Surrogate-model predictions for materials that may not exist

With ML-r2SCAN with hybrid band edges, we obtain for an a-Ti0.9Al0.1O1.95/single-layer MoSe2 stack (remark: a learned potential made the glass; this method failed a lab check) an electron barrier from MoSe2 into Ti0.9Al0.1O1.95 of 0.05 eV.

Calculations on an a-Lu0.5Zr0.5O1.5N0.17/GaN stack with ML-r2SCAN with hybrid band edges (remark: a learned potential made the glass; this method failed a lab check) yield an electron barrier from GaN into Lu0.5Zr0.5O1.5N0.17 of 1.30 eV.

Calculations on an a-Sr0.5Ti0.5O0.91N0.39/4H-SiC stack with ML-r2SCAN with hybrid band edges (remark: a learned potential made the glass; this method failed a lab check) yield an electron barrier from 4H-SiC into Sr0.5Ti0.5O0.91N0.39 of -0.01 eV.

Calculations on an a-Nb0.8Ga0.2O2.3/GaN stack with ML-r2SCAN with hybrid band edges (remark: a learned potential made the glass; this method failed a lab check) yield an electron barrier from GaN into Nb0.8Ga0.2O2.3 of 0.93 eV.